Approximate values from a learned model for known or invented materials (not calculations).

We ran ML-DFT (r2SCAN) on tetragonal AlLi$_{2}$BTe$_{4}$ (I-4) and found that its electron effective mass in the ab plane is 0.48 m₀.
When K3Al2P3 (P21/m) is calculated with ML-r2SCAN + spin-orbit coupling, the conduction-band spin-splitting constant α is 0.0000 eV Å.
When triclinic CoZr$_{4}$H$_{8}$N$_{6}$S$_{4}$ (P-1) is calculated with ML-r2SCAN+rVV10, the second-order elastic constant C$_{12}$ is 37 GPa.
When monoclinic Ba$_{3}$Ge$_{2}$N$_{2}$ (P2$_{1}$/m) is calculated with ML-r2SCAN+rVV10, the lowest plasmon frequency is 4.6 eV.